Rough figures, taken from calculations and perturbed at random

cubic BN, first-neighbour pair formed by Mg at a site normally held by B and an extra H atom between lattice sites
functional: approximate HSE06
ε(+1/0) − E_V: 0.24 eV